Machine-learning estimates for real and hypothetical materials:

ML-r2SCAN with HSE06 band edges run on Ca1 S1 in Fm3̄m, cubic, nitrogen at the sulfur position (NS), in the growth environment that most promotes this defect (remark: further charges may be stable) finished: formation energy with the Fermi level at midgap = 1.37 eV